Machine-learning estimates, not calculations

Task: estimate the ML-estimated r2SCAN+rVV10 result for the cubic tin telluride (111)/cubic zinc sulfide (111)B interface.
Answer: work of separation 0.6 J m⁻²

Q: What does ML-estimated r2SCAN+rVV10 give for the trigonal Li2CeP2(0001)/ferroelectric orthorhombic hafnium oxide (100) interface?
A: The work of separation is 1 J m⁻².

Q: What does ML-estimated r2SCAN+rVV10 give for Pm-3m LaMg(110) on Ibam Ti6Ge5(011)?
A: The work of separation is 2.1 J m⁻².

Q: What does ML-estimated r2SCAN+rVV10 give for the hexagonal tantalum disulfide (0001)/tetragonal PdHg(110) interface?
A: The work of separation is 1 J m⁻².

Q: What does ML-estimated r2SCAN+rVV10 give for the rhombohedral PtTe(0001)/orthorhombic bismuth oxysulfide (021) interface (remark: this method failed a lab check: work of separation)?
A: The work of separation is 0.4 J m⁻².

Q: What does ML-estimated r2SCAN+rVV10 give for I4/mcm Zr2Si(101) on Pnma Ir2Si(001)?
A: The work of separation is 5 J m⁻².

Q: What does ML-estimated r2SCAN+rVV10 give for the A15 trichromium silicide (111)/cubic PmPo(100) interface?
A: The work of separation is 2.3 J m⁻².

Q: What does ML-estimated r2SCAN+rVV10 give for tantalum(110)/lead tungstate (101) (remark: this method failed a lab check: a work of adhesion's change between two substrates)?
A: The work of separation is 1.2 J m⁻².

Q: What does ML-estimated r2SCAN+rVV10 give for the tetragonal tantalum dioxide (110)/wolframite-type zinc tungstate (110) interface (remark: this method failed a lab check: work of separation)?
A: The work of separation is 2 J m⁻².

Task: estimate the ML-estimated r2SCAN+rVV10 result for the hexagonal scandium diboride (0001)/hexagonal Sc5Ge3(0001) interface.
Answer: work of separation 4.5 J m⁻²

Q: What does ML-estimated r2SCAN+rVV10 give for the cubic sodium fluoride (100)/zinc-blende silver iodide (110) interface?
A: The work of separation is 0.2 J m⁻².

Task: estimate the ML-estimated r2SCAN+rVV10 result for the NaCl-type indium monotelluride (100)/hexagonal BaAg5(10-10) interface.
Answer: work of separation 1.3 J m⁻²